Compound; Symmetry; System; Theory; Remark; Result
GeZr; #216; Ge self-interstitial (Geᵢ), in the growth that favours it most; ML-r2SCAN with HSE06 band edges; further charges may be stable; energy of defect formation with the Fermi level at the gap centre 2.1 eV
ZrHfO₄; #115; C interstitial defect (Cᵢ); an ML model of the study of a defect (r2SCAN, against HSE06's band edges); further charges may be stable; defect formation energy at mid-gap under the most favorable growth conditions 4.0 eV
Be₂₆GeS₂₇; #65; Ti atom occupying a Ge lattice site (TiGe), in the growth that favours it most; ML-r2SCAN+rVV10 with HSE06 band edges; further charges may be stable; energy of defect formation with the Fermi level at the gap centre 0.8 eV
Cu₂AgPS₄; #31; C interstitial defect (Cᵢ), in the growth that favours it most; ML-r2SCAN with HSE06 band edges; further charges may be stable; energy of defect formation with the Fermi level at the gap centre 3.3 eV
BeZn₃O₄; #31; N atom occupying an O lattice site (NO), in the growth that favours it most; ML-r2SCAN with HSE06 band edges; further charges may be stable; energy of defect formation with the Fermi level at the gap centre 2.6 eV
AlInCu₂Te₄; #121; vacancy on the Cu sublattice (VCu), in the growth that favours it most; ML-r2SCAN with HSE06 band edges; further charges may be stable; energy of defect formation with the Fermi level at the gap centre -0.1 eV
SnCdAgLiSe₄; #82; vacancy on the Sn sublattice (VSn), in the growth that favours it most; ML-r2SCAN with HSE06 band edges; further charges may be stable; energy of defect formation with the Fermi level at the gap centre 2.5 eV
WZn₂O₅; #15; vacancy on the O sublattice (VO); an ML model of the study of a defect (r2SCAN, against HSE06's band edges); further charges may be stable; defect formation energy at mid-gap under the most favorable growth conditions -0.6 eV
Al₂CaS₃; #12; Al-on-S antisite (AlS), in the growth that favours it most; ML-r2SCAN with HSE06 band edges; further charges may be stable; energy of defect formation with the Fermi level at the gap centre 2.5 eV
ReSr₂LiN₄; #11; vacancy on the Li sublattice (VLi), in the growth that favours it most; ML-r2SCAN with HSE06 band edges; further charges may be stable; energy of defect formation with the Fermi level at the gap centre 1.2 eV
Bi₂Al₉BaSb₇Te; #160; Ba-on-Al antisite (BaAl), in the growth that favours it most; ML-r2SCAN+rVV10 with HSE06 band edges; further charges may be stable; energy of defect formation with the Fermi level at the gap centre 2.5 eV
Ca2CdGa2P4; C2/m; Cd on Ga's site, in the growth that favours it most; ML-r2SCAN with HSE06 band edges; further charges may be stable; energy of defect formation with the Fermi level at the gap centre 0.0 eV